InGaAs (In fraction 0.4375)/Al0.5625Ga0.4375As0.5625P0.4375 grown on In0.5625Al0.4375As(001) by ML-HSE06 + SOC (remark: this method failed a lab check) => hole barrier from the first layer into the second 0.23 eV
Al0.4375Ga0.5625N/In0.3125Al0.6875N on ZnO(10−10) by ML-HSE06 + SOC (remark: this method failed a lab check) => hole barrier from the first layer into the second -0.11 eV